Neural-network predictions for real and hypothetical materials

amorphous Si55Ni31P14 oxide / ML-r²SCAN with HSE06's shift (remark: a learned potential made the glass; this method failed a lab check) / predicted E_g (Tauc) 5.39 eV
Ca2PdZn7 in P2/m / ML-DFT-r2SCAN / predicted electronic band gap 0.00 eV
GaAs/Hg0.1875Cd0.8125S on ZnTe(001) / ML-HSE06 with spin–orbit coupling (remark: this method failed a lab check) / valence band discontinuity ΔE_v (positive if higher in GaAs) 1.25 eV
2L-CuS / ML-r²SCAN+rVV10 (remark: this method failed a lab check) / ideal work of separation 0.382 J m⁻²
Dy2W3O12 in R-3c, interstitial H, in the growth that favours it most / ML-r²SCAN with HSE06 band edges (remark: further charges may be stable) / formation energy with the Fermi level at midgap 0.84 eV
Mn5VSnSb2O15 in P-1 / ML-r²SCAN+U / predicted electronic band gap 1.19 eV
monoclinic Cd2CaNa2BaK2As4 in Pm, temperature: 300 / ML-r²SCAN+rVV10 / lattice contribution to the thermal conductivity at room temperature (directional average, single isotope per element, r2SCAN + BTE) 1.19 W/m·K
rhombohedral Be4HgTe4S (02-21) in R3m / ML-r²SCAN+rVV10 / surface energy 0.53 J m⁻²
hexagonal Al3KGe2O9 in P6_3/mmc, point defect O_i / ML-DD-RSH-CAM (remark: further charges may be stable) / (+1/0) charge transition level above the VBM 2.84 eV
orthorhombic intermetallic V6Cr5Ru (031) in Immm / ML-DFT-r2SCAN / surface energy 2.80 J m⁻²
cubic Ge2B2O7 in Fd-3m / ML-r²SCAN+U / effective hole mass 2.61 m0
monoclinic Sr2Ge2Se5 in P2_1/c, point defect P_Se, in the growth that favours it most / ML-r²SCAN+rVV10 with HSE06 band edges (remark: further charges may be stable) / formation energy with the Fermi level at midgap 1.01 eV
rhombohedral NaTbSe2 (sodium terbium selenide) in R-3m, point defect Na_i / ML-DFT-HSE06 (remark: further charges may be stable; 4f levels left out) / (+1/0) charge transition level above the VBM 2.59 eV
melt-quenched amorphous ScAlSiOx (Sc:Al:Si = 48:26:26) / an ML model of a learned potential / mass density ρ_m 3.17 g cm⁻³
interface of ZnS1−xSex (x = 0.875) with Ge (substrate: Si0.5Ge0.5(110)) / ML-HSE06 with spin–orbit coupling (remark: this method failed a lab check) / conduction band discontinuity ΔE_c (positive if higher in Ge) -0.08 eV
monoclinic V3Al3NbGdO16 in C2/m / ML-DFT-r2SCAN / predicted electronic band gap 3.20 eV
orthorhombic LaY2Co6Si6Sn4 (010) in Cmm2 / an ML model of the study of adsorption in HSE06 (starting from r²SCAN's structures) / HSE06 adsorption energy of H -0.36 eV
amorphous Sb11Se89 / ML-r²SCAN+D3 (remark: a learned potential made the glass) / predicted band gap excluding tail states 1.34 eV
monoclinic MnI2Cl8 in C2 / ML-r²SCAN+U+rVV10 / electron band mass 3.3 m0
rhombohedral ScBO3 in R-3c, point defect Mg_Sc / ML-DD-RSH-CAM (remark: further charges may be stable) / (0/-1) charge transition level above the VBM 1.96 eV
tetragonal intermetallic La12FeSn9Au15 in P4/m / ML-DFT-r2SCAN / plasma frequency 2.06 eV
ZnAl2Te4 in I-4 / ML-r²SCAN+rVV10 / predicted electronic band gap 2.02 eV
La2MnCrO6 in P-1 / ML-r²SCAN+U / predicted electronic band gap 1.15 eV
ZrC (100)–ML Bi2Se3 interface / ML-r²SCAN+rVV10 / rigid work of separation 0.57 J m⁻²